formula & symmetry & theory & Im ε_inter at ħω = 2 eV \\
\hline
Y₃Al₆Ga₂Au₃ & Pmc2₁ & ML-DFT (r2SCAN) & 26.0 \\
Y₆Zr₂Se₃S & C2/m & ML-DFT (r2SCAN) & 12.5 \\
LaMgFe₉Ge₂O & R3 & ML-DFT (r2SCAN) & 19.9 \\
TmYAu₂ & Amm2 & ML-DFT (r2SCAN) & 12.3 \\